* Ag7CuGe2 (I4/mmm): ML-DFT-r2SCAN predicted band-gap energy 0.00 eV
* CaTe2 (Pa-3): ML-r2SCAN, without spin-orbit coupling, over all directions CBM effective mass 1.73 m0
* indium(101)/tantalum carbide (110) interface: ML-r2SCAN+rVV10 (remark: this method failed a lab check) ideal work of separation 2.56 J m-2
* indium(101)/yttrium orthoaluminate (001) interface: ML-r2SCAN+rVV10 with HSE06 band edges Schottky barrier Φn 3.24 eV
* Sr0.5Ca0.5SnO3/silver tantalate heterojunction on a (001) BaTiO3 substrate: an ML model of a dielectric-dependent hybrid+SOC (remark: this method failed a lab check) conduction band offset of AgTaO3 with respect to Sr0.5Ca0.5SnO3 -0.19 eV
* SrPtZn11 (C2/m): ML-DFT-r2SCAN compression modulus 87 GPa
* amorphous Si44La35Al21 oxide: ML-DFT-r2SCAN (remark: a learned potential made the glass) predicted electronic gap counting tail states 4.47 eV
* La2MnGe3 (Pmm2): ML-DFT-r2SCAN shear modulus 40.0 GPa
* YN (yttrium nitride) (P6_3mc), Y_N: ML-r2SCAN with HSE06 band edges (remark: further charges may be stable) charge-state transition level (+/0) referenced to the VBM 2.13 eV
* HgGa2Se4 (mercury gallium selenide) (I-4): ML-r2SCAN and r2SCAN+rVV10 εs 12.2
* La5Dy2U2Tc4 (P-6m2), (0001) surface: ML-RPBE adsorption energy of atomic sulfur at the GGA-RPBE level -3.07 eV
* Hg0.6875Zn0.1875Cd0.125Te/Cd0.125Mg0.875Te on CdTe(001): ML-HSE06+SOC (remark: this method failed a lab check) conduction band offset of Cd0.125Mg0.875Te with respect to Hg0.6875Zn0.1875Cd0.125Te 1.58 eV
* Y2InN (Cmcm), neutral Va_N, N-rich limit: ML-DFT-PBEsol E_f 4.08 eV
* La4ScTe5 (I4/m): ML-DFT-r2SCAN ΔEf -1.70 eV/atom
* Hg0.3125Zn0.4375Cd0.25S/Hg0.1875Mg0.8125S heterojunction on a (001) InP substrate: ML-HSE06+SOC (remark: this method failed a lab check) conduction band offset of Hg0.1875Mg0.8125S with respect to Hg0.3125Zn0.4375Cd0.25S 0.73 eV
* YbTl2 (P6/mmm): ML-DFT-r2SCAN ΔEf -0.33 eV/atom
* Tb(SO4)(OH) (P21/c): ML-DFT-HSE06 (remark: 4f levels left out) predicted band-gap energy 7.73 eV
* RbAgLaCl5 (C2/c), (31-1) surface, from the bulk band edges: ML-r2SCAN+rVV10 ionization potential 6.75 eV
* chromium monoboride on a CdZnTe2(001) substrate: ML-DFT-r2SCAN energy per unit interface area 2.25 J m-2
* Sr6Y2HgSe9 (P21/c): ML-r2SCAN+rVV10 isotope-pure κph at T = 300 K, averaged over directions (BTE, r2SCAN) 2.12 W/mK
* La2MgPt2 (P4/mbm), (001) surface: ML-DFT-r2SCAN surface energy γ 0.99 J m-2
* ruthenium aluminide (110)/1L-Sb2Te3: ML-r2SCAN+rVV10 with HSE06 band edges (remark: this method failed a lab check) Schottky barrier Φn -0.14 eV
* Pr7CrNb8O32 (C2), O_i migration, ion charge: -2, path: the easiest: ML-HSE06 on a learned potential's paths migration energy ΔEm 1.04 eV
* amorphous Co66B27Nb7: ML-DFT-r2SCAN (remark: a learned potential made the glass) ρ 8.22 g/cc
* CsTmS2 (R-3m), (10-14) surface, from the bulk band edges: ML-r2SCAN+rVV10 (remark: 4f levels left out) ionization potential 4.57 eV
* In0.8125Ga0.1875As/In0.0625Al0.5Ga0.4375As heterojunction on a (001) AlAs substrate: ML-HSE06+SOC (remark: this method failed a lab check) valence band offset of In0.8125Ga0.1875As with respect to In0.0625Al0.5Ga0.4375As 0.52 eV
* Y5AuGa4 (P4/mmm): ML-DFT-r2SCAN shear modulus 32.5 GPa
* CeMn2Ge2 (I4/mmm), (103) surface: ML-DFT-r2SCAN work function 3.74 eV
* CrGa4B2N (Pmma), (001) surface: ML-DFT-r2SCAN surface energy γ 0.81 J m-2
* Ca2Ta2O7 (P-1), (100) surface: ML-DFT-r2SCAN surface energy γ 0.73 J m-2
* Ag (silver), dilute Ta solute: ML-DFT-r2SCAN solution energy referenced to the solute's elemental chemical potential 2.21 eV
* Ti4Os3Be (P4/mmm), (103) surface: ML-DFT-r2SCAN work function 4.19 eV